Machine-learning estimates, not calculations

When L12 Ni₃Si(111) with a hexagonal TaB₂(101̄1) overlayer is calculated with ML-estimated r²SCAN+rVV10, the interface separation energy is 3.87 J/m^2.

We ran ML-estimated r²SCAN+rVV10 on CrSi2-type NbGe₂(0001) with a TaN(101̄0) (P6̄2m) overlayer and found that its interface separation energy is 3.74 J/m^2.

We ran ML-estimated r²SCAN+rVV10 on P6/mmm TiB2(10-12) on P4/nmm NdSF(001) (remark: this method failed a lab check: work of separation) and found that its interface separation energy is 1.91 J/m^2.

We ran ML-estimated r²SCAN+rVV10 on cubic ScAl₃(110) with a hexagonal HfB₂(0001) overlayer and found that its interface separation energy is 3.61 J/m^2.

We ran ML-estimated r²SCAN+rVV10 on hexagonal MoS₂(0001) with a CrVO4-type InVO₄(010) overlayer and found that its interface separation energy is 0.28 J/m^2.

When cubic LaTe(100) with a cubic LiZn(110) overlayer is calculated with ML-estimated r²SCAN+rVV10, the interface separation energy is 1.01 J/m^2.

When P63/mmc Tl(10-10) on Ibam Ba2ZnBi2(110) is calculated with ML-estimated r²SCAN+rVV10 (remark: this method failed a lab check: work of separation), the interface separation energy is 0.65 J/m^2.

When a Sr(001) coating on NiGe(210) is calculated with ML-estimated r²SCAN+rVV10 (remark: this method has passed no lab check, and failed one on pairs that react), the work of interfacial separation per unit area is 2.05 J/m^2.

When tetragonal SnO₂(100) with a hexagonal Ti₂InN(101̄0) overlayer is calculated with ML-estimated r²SCAN+rVV10 (remark: this method failed a lab check: work of separation), the interface separation energy is 2.42 J/m^2.

When tetragonal MoSi₂(110) with a body-centered cubic Mo(111) overlayer is calculated with ML-estimated r²SCAN+rVV10, the interface separation energy is 4.36 J/m^2.

When trigonal CaZn₂As₂(0001) with a rhombohedral Al₂O₃(0001) overlayer is calculated with ML-estimated r²SCAN+rVV10, the interface separation energy is 1.02 J/m^2.

When orthorhombic Cu₂GeTe₃(010) with a cubic SrTl(100) overlayer is calculated with ML-estimated r²SCAN+rVV10, the interface separation energy is 1.53 J/m^2.